Approximate values from a learned model for known or invented materials (not calculations):

crystal & space group & system & theory & remark & result \\
\hline
orthorhombic Al2 Bi3 Rb3 & Cmcm & - & ML-r2SCAN+rVV10 & - & estimated bandgap 0.6 eV \\
In$_{0.75}$Al$_{0.25}$As$_{0.3125}$P$_{0.125}$Sb$_{0.5625}$/ZnTe heterostructure, strained to CdTe (001) & - & - & ML-HSE06+SOC & this method failed a lab check & valence band lineup (In$_{0.75}$Al$_{0.25}$As$_{0.3125}$P$_{0.125}$Sb$_{0.5625}$ measured from ZnTe) 0.3 eV \\
1L-GaTe/V(110) interface & - & - & ML-r2SCAN+rVV10 with HSE06 band edges & this method failed a lab check & electron injection barrier 0.6 eV \\
triclinic Ga1 La3 O6 & P$\bar{1}$ & - & ML-HSE & - & high-frequency dielectric constant 3.7 \\
cubic Cu1 F13 Mg3 Na3 Ni1 & Pm$\bar{3}$m & - & ML-r2SCAN+U & - & modulus of elasticity in shear 43 GPa \\
triclinic Hf7 O15 Sr1 & P$\bar{1}$ & oxygen vacancy migration, ion charge: -2, path: the easiest & ML-HSE06 on a learned potential's paths & - & migration barrier 0.8 eV \\
monoclinic Cu1 Mg5 O6 & C2/m & - & ML-r²SCAN & - & hole mass 10 m_0 \\
orthorhombic Al1 Cu14 Ir1 Ni3 Pd1(001) slab & Pnma & - & ML-r²SCAN & - & electron work function 4.7 eV \\